Surrogate-model predictions

We ran ML-predicted hybrid DFT (HSE06) on the Re–vacancy complex (Re_In–Va_O) in monoclinic ZnGaInO₄ [P2/m] (ordered alloy structure) (remark: shallow levels aren't counted) and found that its trap depth E_c − E_t (5+/4+) is 1.56 eV.
When C on O's site next to Sr on Si's site in Si2N2O [Cmc21] is calculated with ML-hybrid DFT (HSE06) (remark: shallow levels aren't counted), the trap depth E_c − E_t (0/-) is 4.02 eV.
When the Sc–O complex (Sc_Y–Oᵢ) in cubic Y₂O₃ [Ia-3] is calculated with ML-hybrid DFT (HSE06) (remark: shallow levels aren't counted), the trap depth E_c − E_t (0/2-) is 3.55 eV.
When the Fe–Ge complex (Fe_Al–Ge_Al) in alpha-Al₂O₃ is calculated with estimated hybrid DFT (HSE06) (remark: shallow levels aren't counted), the trap depth E_c − E_t (2+/+) is 7.46 eV.
We ran ML-estimated hybrid DFT (HSE06) on the Be–Ga complex (Be_La–Ga_O) in hexagonal La₂O₃ [P-3m1] (remark: shallow levels aren't counted) and found that its trap depth E_c − E_t (4+/2+) is 3.07 eV.
We ran ML-predicted hybrid DFT (HSE06) on the Na–O complex (Naᵢ–Oᵢ) in α-quartz SiO₂ (remark: shallow levels aren't counted) and found that its trap depth E_c − E_t (0/-) is 4.52 eV.
We ran estimated hybrid DFT (HSE06) on the Mg–Cr complex (Mg_Hf–Crᵢ) in m-HfO₂ (remark: shallow levels aren't counted) and found that its trap depth E_c − E_t (2+/+) is 3.89 eV.
We ran ML-hybrid DFT (HSE06) on Fe on Ga's site next to interstitial vanadium (V, which isn't a vacancy) in zinc-blende GaAs [F-43m] (remark: shallow levels aren't counted) and found that its donor ionization energy (+/0) is 0.8 eV.
We ran surrogate hybrid DFT (HSE06) on the O–Co complex (O_Ge–Coᵢ) in quartz-type GeO₂ (remark: shallow levels aren't counted) and found that its trap depth E_c − E_t (2+/+) is 3.78 eV.